Output of a DFT surrogate for materials that may not exist (not simulated directly).

ML-r2SCAN+rVV10 gives P-6m2 InSe(0001) on R-3m Bi2Te3(0001) (remark: this method failed a lab check) a work of separation per unit area of 0.23 J/m2.
ML-HSE06 gives (NO)(PF₆) in No. 146 an estimated VBM–CBM gap of 4.36 eV.
ML-r2SCAN with HSE06 band edges gives HfSi2 on AlGaN2(10-10) (remark: this method failed a lab check) a ΦBn of 1.39 eV.
ML-r²SCAN predicts that Si₃AgC in No. 2 has a plasma frequency of 2.04 eV.